# Surrogate-model predictions for known or invented materials

Calculations on amorphous 24.2Nb2O5–38.5GeO2–37.3TiO2 (mol%) with ML-r²SCAN+rVV10 (remark: a learned potential made the glass) yield a formation energy of -2.6 eV/atom.
Calculations on amorphous Zn86Sn10Ga4 oxide with ML-r²SCAN+rVV10 (remark: a learned potential made the glass) yield a formation energy of -1.6 eV/atom.
With ML-r²SCAN+rVV10, we obtain for amorphous 40.2La2O3–42.5TiO2–17.3Nb2O5 (mol%) (remark: a learned potential made the glass) a formation energy of -3.5 eV/atom.
With ML-r²SCAN+rVV10, we obtain for a-Sb57In11Se32 (remark: a learned potential made the glass) a formation energy of -0.1 eV/atom.
Calculations on amorphous 87SrO–13La2O3 (mol%) with ML-r²SCAN+rVV10 (remark: a learned potential made the glass) yield a formation energy of -3.1 eV/atom.
Calculations on amorphous 80.2Y2O3–19.8SrO (mol%) with ML-r²SCAN+rVV10 (remark: a learned potential made the glass) yield a formation energy of -3.7 eV/atom.
Calculations on amorphous Si77B23 at 2.414 g/cm³ with ML-r²SCAN+rVV10 (remark: a learned potential made the glass) yield a formation energy of 0.3 eV/atom.
With ML-r²SCAN, we obtain for a-W57Si43 (remark: a learned potential made the glass) a formation energy of 0.1 eV/atom.
With ML-r²SCAN, we obtain for amorphous Fe74B9Nb9Al8 (remark: a learned potential made the glass) a formation energy of 0.1 eV/atom.
Calculations on a-Si0.86La0.14O0.886N0.696 with ML-r²SCAN+rVV10 (remark: a learned potential made the glass) yield a formation energy of -2.2 eV/atom.
With ML-r²SCAN+rVV10, we obtain for amorphous 81.7GeO2–8.3Nb2O5–7.1Ta2O5–3Al2O3 (mol%) (remark: a learned potential made the glass) a formation energy of -2.1 eV/atom.
With ML-r²SCAN+rVV10, we obtain for a-La0.58Si0.25Hf0.17O1.022N0.459 (remark: a learned potential made the glass) a formation energy of -2.9 eV/atom.
With ML-r²SCAN+rVV10, we obtain for amorphous 68Nb2O5–22La2O3–10Ta2O5 (mol%) (remark: a learned potential made the glass) a formation energy of -3.1 eV/atom.
Calculations on a-Si0.45Zr0.42La0.13O0.595N0.893 with ML-r²SCAN+rVV10 (remark: a learned potential made the glass) yield a formation energy of -2.2 eV/atom.
With ML-r²SCAN+rVV10, we obtain for a-Ge25Se49Te26 (remark: a learned potential made the glass) a formation energy of -0.1 eV/atom.
Calculations on a-C50B28H22 (2.004 g/cc) with ML-r²SCAN+rVV10 (remark: a learned potential made the glass) yield a formation energy of 0.3 eV/atom.
With ML-r²SCAN, we obtain for amorphous Zr80Ti9Mg11 (remark: a learned potential made the glass) a formation energy of 0.1 eV/atom.
Calculations on amorphous Te55Mn32Ge13 oxide with ML-r²SCAN+rVV10 (remark: a learned potential made the glass) yield a formation energy of -1.4 eV/atom.
Calculations on Nb59Y41 amorphous alloy with ML-r²SCAN (remark: a learned potential made the glass) yield a formation energy of 0.3 eV/atom.
Calculations on amorphous Sb27Te73 with ML-r²SCAN+rVV10 (remark: a learned potential made the glass) yield a formation energy of 0.0 eV/atom.
Calculations on a-Ti0.84Si0.16O1.53N0.313 with ML-r²SCAN+rVV10 (remark: a learned potential made the glass) yield a formation energy of -2.9 eV/atom.
Calculations on a-As37Ge22Se41 with ML-r²SCAN+rVV10 (remark: a learned potential made the glass) yield a formation energy of -0.1 eV/atom.
Calculations on amorphous 55Bi2O3–45Al2O3 (mol%) with ML-r²SCAN+rVV10 (remark: a learned potential made the glass) yield a formation energy of -2.2 eV/atom.
With ML-r²SCAN+rVV10, we obtain for amorphous 96ZnO–4HfO2 (mol%) (remark: a learned potential made the glass) a formation energy of -1.7 eV/atom.